Surrogate-model predictions

Formula, System, Method, Result
SiC, "interstitial As in the -1 charge state, 3C", estimated HSE06, long-range migration barrier 1.8 eV
α-quartz SiO2, gallium at a silicon site beside beryllium on the silicon site, estimated HSE06, binding energy of the complex formed via Be_Si(-2) + Ga_Si(-1) → Be_Si–Ga_Si(-3) -2.01 eV